Approximate values from a learned model for known or invented materials (not simulated directly).

| Crystal | Space group | Functional | non-SOC r2SCAN band gap [eV] |
|---|---|---|---|
| MgRbBr3 | P63/mmc | ML-DFT-r2SCAN | 4.8 |